Surrogate-model predictions

{"compound": "orthorhombic MgB4 (100)/orthorhombic Ag2BaSnSe4 (010)", "method": "ML-r2SCAN+rVV10", "work of separation [J/m²]": 0.62}
{"compound": "Pm-3m Ti3InN(110) on Fm-3m Co2FeAl(110)", "method": "ML-r2SCAN+rVV10", "work of separation [J/m²]": 4.59}
{"compound": "orthorhombic InGaN2 (100) [wurtzite (11-20)]/rhombohedral NaHoS2 (10-14)", "method": "ML-r2SCAN+rVV10", "work of separation [J/m²]": 1.51}
{"compound": "trigonal Nd2O3 (0001)/tetragonal Tb2O2Te (101)", "method": "ML-r2SCAN+rVV10", "work of separation [J/m²]": 1.18}
{"compound": "cubic CoAl (110)/orthorhombic LaScO3 (100)", "method": "ML-r2SCAN+rVV10", "remark": "this method failed a lab check: work of separation", "work of separation [J/m²]": 1.41}
{"compound": "cubic CaS (100)/cubic NaI (100)", "method": "ML-r2SCAN+rVV10", "work of separation [J/m²]": 0.25}
{"compound": "orthorhombic CdP2 (100)/cubic BaF2 (111)", "method": "ML-r2SCAN+rVV10", "work of separation [J/m²]": 0.41}
{"compound": "cubic LaB6 (111)/cubic CaSe (100)", "method": "ML-r2SCAN+rVV10", "remark": "this method failed a lab check: work of separation", "work of separation [J/m²]": 0.53}